Estimates for ideal, clean interfaces

crystal, method, remark, result
Fm-3m dysprosium dihydride (110)/P-1 In4Sn3O12(001) stack, ML-estimated r²SCAN+rVV10, this method failed a lab check: work of separation, interface separation energy 2.64 J m-2
gallium(010)/ruthenium monosilicide (110) interface, ML-estimated r²SCAN+rVV10, "this method has passed no lab check, and failed one on pairs that react", work of interfacial separation per unit area 2.4 J m-2
R-3m KErTe2(10-11) on Fd-3m ZnCr2O4(110), ML-estimated r²SCAN+rVV10, -, interface separation energy 1.04 J m-2
P63/mcm Hf5Al3N(0001)/Fm-3m cesium tellurium bromide (111) stack, ML-estimated r²SCAN+rVV10, this method failed a lab check: work of separation, interface separation energy 1.67 J m-2
Cmcm vanadium monoboride (001)/I222 Ag2BaSnSe4(010) stack, ML-estimated r²SCAN+rVV10, this method failed a lab check: work of separation, interface separation energy 1.87 J m-2
P4/mcc niobium tetratelluride (100)/Im-3m tantalum(110) stack, ML-estimated r²SCAN+rVV10, -, interface separation energy 2.18 J m-2
R-3m cadmium chloride (0001)/P-3m1 CaCd2P2(0001) stack, ML-estimated r²SCAN+rVV10, -, interface separation energy 0.33 J m-2
I-4 Cu2ZnSnSe4(100) on Pnma LaAsTe(001), ML-estimated r²SCAN+rVV10, -, interface separation energy 1 J m-2
lead(001)/rutile-type titanium dioxide (110) interface, ML-estimated r²SCAN+rVV10, this method failed a lab check: a work of adhesion's change between two substrates, work of interfacial separation per unit area 0.71 J m-2
P63/mmc Hf(0001) on P63/mmc Ti(10-10), ML-estimated r²SCAN+rVV10, -, interface separation energy 4.03 J m-2
I4/mcm CoSn2(100) on P21/c Pd7Se2(100), ML-estimated r²SCAN+rVV10, -, interface separation energy 2.66 J m-2
P63/mmc manganese bismuth (10-10)/Pm-3m Ti3InN(100) stack, ML-estimated r²SCAN+rVV10, -, interface separation energy 1.89 J m-2
cadmium(0001)/vanadium pentoxide (001) interface, ML-estimated r²SCAN+rVV10, this method failed a lab check: a work of adhesion's change between two substrates, work of interfacial separation per unit area 0.63 J m-2
Fd-3m ZrMo2(100)/Fm-3m zirconium dodecaboride (100) stack, ML-estimated r²SCAN+rVV10, -, interface separation energy 5.99 J m-2
AgMg(110)/molybdenum monocarbide (10−10) interface, ML-estimated r²SCAN+rVV10, "this method has passed no lab check, and failed one on pairs that react", work of interfacial separation per unit area 2.64 J m-2
P-3m1 nickel ditelluride (0001)/Im-3m vanadium(110) stack, ML-estimated r²SCAN+rVV10, -, interface separation energy 2.67 J m-2